Surrogate-model predictions for possibly hypothetical materials (not first-principles results)

Fe3 Ni1 Rh4 (space group I4/mmm) / ML-r2SCAN / plasma frequency: 5.0 eV